Predictions of a model fitted to DFT for materials that may not exist (not simulated directly).

At the ML-DFT-r2SCAN level, Nb2NiSn (P4/mmm, No. 123) shows an estimated band gap with SOC of 0.00 eV.
At the ML-DFT-r2SCAN level, SrZr16Co6Pt (P4/mmm, No. 123) shows a ρλ along the worst axis of 48.2 ×10⁻¹⁶ Ω m².